## (101̄)-oriented RuAu₃P₃ surface (P2₁/c, monoclinic)
ML-r²SCAN+rVV10 results
workfunction: 5.20 eV

## Sc3Zr2S4 (P-6), (0001) surface
ML-r2SCAN results
workfunction: 3.87 eV

## ZrTiAs2Te2 (Pmmm), (212) surface
ML-r²SCAN+rVV10 results
workfunction: 4.85 eV

## LiTa8Mo4N16 (P4/mmm), (113) surface
ML-r²SCAN+rVV10 results
workfunction: 4.20 eV